Neural-network predictions for known or invented materials (not calculations):

formula  symmetry  method  energy by which the lowest direct gap exceeds the band gap with the DD-r2SCANH functional [eV]
NbAsO5 (niobyl arsenate)  P-1  ML-DD-r2SCANH with spin-orbit coupling  0.115
TiSn15H64  P1  ML-DD-r2SCANH with spin-orbit coupling  0.035
FrCs2Ga6Br9  P2_1/m  ML-DD-r2SCANH with spin-orbit coupling  0.027
LuF3 (lutetium(III) fluoride)  P-3c1  ML-DD-r2SCANH with spin-orbit coupling  0.008
AcInSe2  I41/amd  ML-DD-r2SCANH with spin-orbit coupling  0.098
Cd3InAsSe2S  Pmm2  ML-DD-r2SCANH with spin-orbit coupling  0.000
Rb2PbSe2  P2_1/c  ML-DD-r2SCANH with spin-orbit coupling  0.029
RbTaMoSeS3  Pmm2  ML-DD-r2SCANH with spin-orbit coupling  0.095
SnSi7C8  R3m  ML-DD-r2SCANH with spin-orbit coupling  1.307
Ba4Hf2Bi2SeS4  I-42d  ML-DD-r2SCANH with spin-orbit coupling  0.030
GeSi7C8  R3m  ML-DD-r2SCANH with spin-orbit coupling  1.477
AgMg2InSe4  I-42m  ML-DD-r2SCANH with spin-orbit coupling  0.002